Crystal & Space group & System & Method & Result \\
\hline
(111) PdFe15Ge4 surface & P4/mmm & - & ML-RPBE & adsorption energy of H by RPBE -0.71 eV \\
Np3Se2 & I4/mmm & (001) surface & ML-DFT-r2SCAN & adsorption energy of CO by r2SCAN -1.21 eV \\
(11-2) Bi4Nb5Al surface & C2/m & - & ML-RPBE & adsorption energy of OH by RPBE -1.01 eV \\
(0001) Pd7Ir5 surface & R3m & - & ML-RPBE & adsorption energy of O by RPBE 1.31 eV \\
(001) PdNi2Si surface & I4/mcm & - & an ML model of the study of adsorption in HSE06+D4 (starting from r2SCAN+rVV10's structures) & adsorption energy of O by HSE06+D4 0.45 eV \\
(121) Sn4Ag4Nd3 surface & Immm & - & ML-DFT-r2SCAN & adsorption energy of H2O by r2SCAN -0.91 eV \\
(102) Cu2Zn3MgLi4As6 surface & P21 & - & an ML model of the study of adsorption in HSE06 (starting from r2SCAN's structures) & adsorption energy of S by HSE06 -0.57 eV \\
(110) Ru2La2Se7 surface & Fd-3m & - & ML-RPBE & adsorption energy of OH by RPBE -0.19 eV \\
(0001) InCuLu surface & P-62m & - & ML-RPBE & adsorption energy of C by RPBE 1.99 eV \\
(011) RhPrC2 surface & Amm2 & - & an ML model of the study of adsorption in HSE06+D4 (starting from r2SCAN's structures) & adsorption energy of H by HSE06+D4 -1.00 eV \\
AgAu6Al & P4/mmm & (110) surface & ML-RPBE & adsorption energy of N by RPBE 1.55 eV \\
(110) Ni3Hf3Te4 surface & F-43m & - & ML-DFT-r2SCAN & adsorption energy of C by r2SCAN 2.12 eV \\
(10-1) TaFeO4 surface & P2/c & - & an ML model of the study of adsorption in HSE06+D4 (starting from r2SCAN's structures) & adsorption energy of H by HSE06+D4 -0.68 eV \\
(10-11) AlSnY surface & P3m1 & - & ML-RPBE & adsorption energy of OH by RPBE -1.43 eV \\
BaMg2Pt & Cmcm & (021) surface & an ML model of the study of adsorption in HSE06 (starting from r2SCAN's structures) & adsorption energy of H by HSE06 -0.48 eV \\
(131) Pt2Ir5Ag5 surface & Cmmm & - & an ML model of the study of adsorption in HSE06 (starting from r2SCAN's structures) & adsorption energy of H by HSE06 -0.70 eV \\
(310) In5Ir6W surface & Cmmm & - & ML-DFT-r2SCAN & adsorption energy of O by r2SCAN -0.64 eV \\
SrIr2Ga3 & Cmcm & (010) surface & ML-DFT-r2SCAN & adsorption energy of CO by r2SCAN -1.85 eV \\
(121) MnNiO3 surface & Pnma & - & an ML model of the study of adsorption in HSE06 (starting from r2SCAN's structures) & adsorption energy of C by HSE06 3.16 eV \\
(001) CaInNiYb surface & Pnma & - & an ML model of the study of adsorption in HSE06+D4 (starting from r2SCAN's structures) & adsorption energy of S by HSE06+D4 -2.98 eV \\
(010) Ga5Rh6Y3 surface & Pmmn & - & an ML model of the study of adsorption in HSE06+D4 (starting from r2SCAN's structures) & adsorption energy of CO by HSE06+D4 -2.11 eV \\
TiPdAg & I4mm & (110) surface & ML-RPBE & adsorption energy of N by RPBE -0.85 eV \\
(101) Cr5Si4 surface & P41212 & - & ML-RPBE & adsorption energy of O by RPBE -1.11 eV \\
(114) AlZn3Ir4 surface & I4/mmm & - & an ML model of the study of adsorption in HSE06 (starting from r2SCAN's structures) & adsorption energy of F by HSE06 -0.30 eV \\
(103) Sn2IrBaGe surface & I4mm & - & an ML model of the study of adsorption in HSE06+D4 (starting from r2SCAN's structures) & adsorption energy of NH3 by HSE06+D4 -1.07 eV \\
Eu2Ni2Ag & Cmmm & (100) surface & ML-DFT-r2SCAN & adsorption energy of O by r2SCAN -1.89 eV \\
(0001) CdV2C surface & P63/mmc & - & ML-RPBE & adsorption energy of S by RPBE -3.12 eV \\
(11-24) W2Sn6Al6TiSr2 surface & P-6m2 & - & ML-RPBE & adsorption energy of O by RPBE -1.74 eV \\
(110) Rh5LaGe2 surface & Immm & - & ML-DFT-r2SCAN & adsorption energy of CH3 by r2SCAN 0.22 eV \\
(100) Fe5B3 surface & I4/mcm & - & an ML model of the study of adsorption in HSE06+D4 (starting from r2SCAN+rVV10's structures) & adsorption energy of S by HSE06+D4 -2.56 eV \\
SrLaRhO4 & I4mm & (213) surface & ML-RPBE & adsorption energy of OH by RPBE -0.77 eV \\
(103) Rh4Ni5 surface & I4/mmm & - & an ML model of the study of adsorption in HSE06 (starting from r2SCAN's structures) & adsorption energy of OH by HSE06 -0.23 eV \\